Machine-learning estimates, not calculations

Crystal & Case & Theory & Binding energy of the complex (E$_{F}$ = E$_{v}$ + E$_{g}$/2, positive if bound) [eV] \\
\hline
ferroelectric orthorhombic hafnium dioxide & sodium interstitial defect complexed with carbon on the oxygen site & ML-HSE06 & 0.6 \\